Surrogate-model predictions

surrogate r²SCAN+rVV10 predicts that Fm-3m lanthanum monosulfide (100) on top of P4/mmm NbIr(101) has a work of separation of 2 J/m².
surrogate r²SCAN+rVV10 predicts that Pnnm iron diphosphide (001) on top of P63/mmc InGaO3(0001) has a work of separation of 1.59 J/m².
surrogate r²SCAN+rVV10 predicts that P63/mmc SrAgP(10-10) on top of I-42m Cu2CdSiTe4(001) has a work of separation of 0.77 J/m².
surrogate r²SCAN+rVV10 predicts that R-3c Ni3C(01-12) on P42/mnm ZnF2(100) (remark: this method failed a lab check: work of separation) has a work of separation of 1.1 J/m².
surrogate r²SCAN+rVV10 predicts that P-6m2 WC(10-11) on I4/mmm Pt2Si(100) has a work of separation of 3.89 J/m².
surrogate r²SCAN+rVV10 predicts that potassium(110) in contact with fluorite-structured lead fluoride (110) (remark: this method failed a lab check: a work of adhesion's change between two substrates) has a work of separation of 0.49 J/m².
surrogate r²SCAN+rVV10 predicts that thallium(0001) in contact with N-terminated tantalum nitride (0001) (tungsten carbide type) (remark: this method has passed no lab check, and failed one on pairs that react) has a work of separation of 1.61 J/m².
surrogate r²SCAN+rVV10 predicts that F-43m ZnTe(100) on F-43m ZrCoBi(110) has a work of separation of 1.02 J/m².
surrogate r²SCAN+rVV10 gives Pm-3m Pd3Sn(110) on top of P63/mcm Hf5Si3(10-10) a work of separation of 4.5 J/m².
surrogate r²SCAN+rVV10 predicts that Fm-3m Pd(110) on Fdd2 PtF4(010) (remark: this method failed a lab check: work of separation) has a work of separation of 1.8 J/m².
surrogate r²SCAN+rVV10 gives P-4m2 Ga2AsP(001) [zincblende (100)] on top of P63/mmc tungsten disulfide (0001) a work of separation of 0.31 J/m².
surrogate r²SCAN+rVV10 predicts that F-43m zinc selenide (110) on top of P213 RuGe(110) has a work of separation of 0.93 J/m².
surrogate r²SCAN+rVV10 predicts that R-3m SrSn2As2(0001) on top of Ibam V6Si5(011) has a work of separation of 1.29 J/m².
surrogate r²SCAN+rVV10 predicts that Cmcm V2B3(010) on top of P63/mmc niobium gallium carbide (0001) has a work of separation of 4.84 J/m².
surrogate r²SCAN+rVV10 predicts that Cmcm zirconium monosilicide (010) on top of Immm Nb3B4(001) has a work of separation of 3.76 J/m².